Neural-network predictions for possibly hypothetical materials.

When tetragonal ordered Ca3MgAl1.5In0.5N2 (space group I4mm, No. 107) is calculated with ML-r2SCAN, the elastic modulus c44 is 51.6 GPa.